Machine-learning estimates, not calculations

A complex of a calcium atom occupying an aluminum site and gallium at an aluminum site in theta-Al2O3 was studied in surrogate HSE06 (remark: shallow levels aren't counted), where its +1/0 level relative to the VBM equals 0.42 eV.
Within ML-estimated HSE06, Ni on the Hf site paired with interstitial Na in monoclinic HfO2 (remark: shallow levels aren't counted) is found to have a transition level above valence band (0/-1) of 1.44 eV.
Within ML-HSE06, Li on Si's site next to Pd on Si's site in silicon (remark: shallow levels aren't counted) is found to have a 0/-1 ionization level above the VBM of 0.57 eV.
Within surrogate HSE06, a complex of K at an interstitial site and Na occupying one Si site at nearest-neighbour separation in 4H-SiC (remark: shallow levels aren't counted) is found to have a ε(0/-1) referenced to the valence band edge of 1.07 eV.